compound  symmetry  functional  electronic permittivity
Li₃Ta₃OTe₂F₁₂  Cmcm, No. 63  ML-r2SCANh  3.05